- Pnma NiGe(101) on F-43m ZnS(110): ML-r²SCAN+rVV10 with HSE06 band edges (remark: this method failed a lab check) electron Schottky barrier 1.54 eV